Surrogate-model predictions

With surrogate r2SCAN+rVV10, we obtain for Ru(10-11) on a SiO2(101) [I-42d] substrate (remark: this method failed a lab check: work of separation) a work of separation of 2.2 J/m². Calculations on SrO(100) on a SnSe(100) [Pnma] substrate with surrogate r2SCAN+rVV10 yield a work of separation of 0.5 J/m². With surrogate r2SCAN+rVV10, we obtain for ScGe(010) on a Cd(10-10) substrate a work of separation of 1.4 J/m². Calculations on YAg(100) on a tetragonal YSi2(001) substrate with surrogate r2SCAN+rVV10 yield a work of separation of 2.8 J/m². With surrogate r2SCAN+rVV10, we obtain for Fd-3m TiW(110) [bcc (110)] on Immm Nb3B4(001) a work of separation of 4.4 J/m². Calculations on Fm-3m K2PtCl6(100) on P4/nmm LiOH(001) with surrogate r2SCAN+rVV10 yield a work of separation of 0.2 J/m². With surrogate r2SCAN+rVV10, we obtain for AgLaOS(001) on a LaOS(201) substrate a work of separation of 1 J/m². With surrogate r2SCAN+rVV10, we obtain for GaSb(100) on a BaSnO3(100) substrate a work of separation of 1.5 J/m². With surrogate r2SCAN+rVV10, we obtain for Ca(001) on a HfSiO4(100) substrate (remark: this method failed a lab check: a work of adhesion's change between two substrates) a work of separation of 1.3 J/m². Calculations on ZnPtF6(01-12) on a trigonal SiO2(01-11) substrate with surrogate r2SCAN+rVV10 yield a work of separation of 1.2 J/m². With surrogate r2SCAN+rVV10, we obtain for C2/c BiO2(100) on R-3m Bi2Te2Se(0001) a work of separation of 0.2 J/m². With surrogate r2SCAN+rVV10, we obtain for TiSi2(021) [Cmcm] on an Ir2Si(010) substrate a work of separation of 3.9 J/m².